Neural-network predictions for real and hypothetical materials (not simulated directly).

With ML-r²SCAN, we obtain for tetragonal MgCInSn2 (space group No. 107) a real part ε1 of the complex permittivity for 633 nm light of -1.1.
With ML-r²SCAN, we obtain for tetragonal HfNi9Ga2 (space group No. 123) a real part ε1 of the complex permittivity for 633 nm light of -11.2.
With ML-r²SCAN, we obtain for rhombohedral Mg2Cu3Sb (space group No. 166) a real part ε1 of the complex permittivity for 633 nm light of -7.6.
With ML-r²SCAN, we obtain for tetragonal Sn3Au2 (space group No. 127) a real part ε1 of the complex permittivity for 633 nm light of -27.7.
With ML-r²SCAN, we obtain for Mn3Li2Ru3 (space group Immm) a real part ε1 of the complex permittivity for 633 nm light of -1.9.
Calculations on cubic LaYInAl (space group No. 216) with ML-r²SCAN yield a real part ε1 of the complex permittivity for 633 nm light of -4.8.
Calculations on tetragonal Ba2Pt4AuGa3 (space group No. 115) with ML-r²SCAN yield a real part ε1 of the complex permittivity for 633 nm light of -5.0.
Calculations on triclinic Y3GaAlGe2 (space group No. 2) with ML-r²SCAN yield a real part ε1 of the complex permittivity for 633 nm light of 6.6.
Calculations on monoclinic Y6SiTe3S2 (space group No. 12) with ML-r²SCAN+rVV10 yield a real part ε1 of the complex permittivity for 633 nm light of 3.5.
With ML-r²SCAN, we obtain for hexagonal La2Ni3Ge (space group No. 187) a real part ε1 of the complex permittivity for 633 nm light of -4.1.
With ML-r²SCAN, we obtain for tetragonal Y2MgSiC (space group No. 123) a real part ε1 of the complex permittivity for 633 nm light of 9.7.
Calculations on CaAu4Ge4 (space group I4/m) with ML-r²SCAN yield a real part ε1 of the complex permittivity for 633 nm light of -0.9.
Calculations on hexagonal ScMgPd (space group No. 189) with ML-r²SCAN yield a real part ε1 of the complex permittivity for 633 nm light of -9.3.
With ML-r²SCAN, we obtain for tetragonal PrNi2Sn2 (space group No. 139) a real part ε1 of the complex permittivity for 633 nm light of 2.9.
Calculations on rhombohedral CaYAg2As2Pt6 (space group No. 160) with ML-r²SCAN yield a real part ε1 of the complex permittivity for 633 nm light of -3.4.
With ML-r²SCAN, we obtain for hexagonal La3Ag3Al2 (space group No. 189) a real part ε1 of the complex permittivity for 633 nm light of -5.1.